A fitted model's guesses for possibly hypothetical materials

According to ML-HSE06 + spin-orbit coupling, Hg0.1875Mg0.8125Te/MgTe on CdTe(110) (remark: this method failed a lab check) has a conduction band offset ΔEc (positive if lower in Hg0.1875Mg0.8125Te) of 0.60 eV.

At the ML-r2SCAN+rVV10 level, the (20-3) surface of niobium triselenide (NbSe3) (space group P-1, #2) shows a γ_surf of 0.28 J m-2.

At the ML model of a dielectric-dependent hybrid + spin-orbit coupling level, AgTaO3/BiAl0.25Sc0.75O3 on SrTiO3(001) (remark: this method failed a lab check) shows a conduction band offset ΔEc (positive if lower in AgTaO3) of 0.37 eV.

According to ML-DFT-r2SCAN, AlInMg3N4 (space group Pnma, #62) has an estimated energy gap of 1.72 eV.

According to ML-r2SCAN+rVV10, C15H18N2 (space group P-1) has an effective mass of electrons of 5.3 m0.

According to ML-r2SCAN+D3, melt-quenched amorphous Ge11Sb8S81 (at.%) (remark: a learned potential made the glass) has a formation energy E_f of -0.08 eV atom⁻¹.

At the ML-DFT-r2SCAN level, ZrO2 covered by crystalline Sn3Pb, with 7 interfacial O atoms per nm² (remark: a learned potential made the glass) shows a work per unit area to separate the interface without relaxation of 2.74 J m-2.

According to ML-DFT-r2SCAN, Sr3MgSi2Pb2O12 (space group C2/c, #15) has an estimated energy gap of 2.12 eV.